Estimates only: a machine-learned model predicted what each named method would give, and no value below is a calculation or measurement. Some random noise has been added.

Our ML-predicted r2SCAN estimate of the segregation energy (final minus initial energy as the dopant leaves the semiconductor interior for the best interface site) for substitutional Si placed at the TaGe2-on-Ge(110) interface (remark: an idealized interface) is -0.20 eV.
System: the Bi_Si substitutional defect at the interface between ScCu and Si(001) (remark: an idealized interface); functional: ML-predicted r2SCAN; interface segregation energy (lowest-energy interface site minus semiconductor bulk site): -1.4 eV.
With ML-predicted r2SCAN, the segregation energy (best interface site versus semiconductor bulk, negative values favour pile-up) for Bi on a host lattice site at the Fe3Si/Si(111) interface (remark: an idealized interface) is -0.6 eV.
Applied to the Co_i defect at the interface of Si(111) with an overlayer of V3Ge (remark: an idealized interface), ML-predicted r2SCAN gives the bulk-to-interface segregation energy as -2.77 eV.
The ML-predicted r2SCAN value of the bulk-to-interface transfer energy (dopant energy at the best interface site minus that in the semiconductor) for N on a host lattice site at the interface that SiGe(110) forms with Nb (remark: an idealized interface) is -2.7 eV.
With ML-predicted r2SCAN, the best-site segregation energy for an extra Ti atom between lattice sites at an interface site in the Hf5Si3 (Mn5Si3 type)/Ge(110) stack (remark: an idealized interface) is about -2.5 eV.
Applied to one P atom in place of a host Si atom at the interface that Si(001) forms with TaGe2 (remark: an idealized interface), ML-predicted r2SCAN gives the bulk-to-interface segregation energy as -1.1 eV.
[ML-predicted r2SCAN] The bulk-to-interface transfer energy (dopant energy at the best interface site minus that in the semiconductor) for the C interstitial in the interfacial region of LaCu2/SiGe(001) (remark: an idealized interface) is -2.6 eV.
Here the interface segregation energy (lowest-energy interface site minus semiconductor bulk site) for a substitutional Al atom in the interfacial region of Mo8P5/Si(111) (remark: an idealized interface) is given by ML-predicted r2SCAN as -1.3 eV.
The value we adopt for the ML-predicted r2SCAN segregation energy (dopant energy at the best interface site minus that inside the semiconductor) of the Ru_i defect at the buried interface of K-covered Si(001) (remark: an idealized interface) is -0.8 eV.
For an interstitial Ag atom sitting between the amorphous Hf0.9Si0.1O1.45N0.36 film and the SiGe(001) surface (remark: an idealized interface; a learned potential made the glass), the segregation energy (dopant energy at the best interface site minus that inside the semiconductor) at the ML-predicted r2SCAN level of theory is -1.9 eV.
